Rough figures, taken from calculations and perturbed at random

The nitrogen-hydrogen pair (N_O–Hᵢ) in m-zirconium(IV) oxide was studied in approximate DFT-HSE06, where its (2+/0) CTL above the VBM equals 1.45 eV.
The carbon-sulfur pair (CO–SO) in monoclinic hafnium(IV) oxide was studied in approximate DFT-HSE06 (remark: the host may rearrange around C_O–S_O(+8); C_O–S_O(+8) may not be converged; C_O–S_O(+6) may not be converged; a level of C_O–S_O may be missing), where its (8+/6+) CTL above the VBM equals 0.73 eV.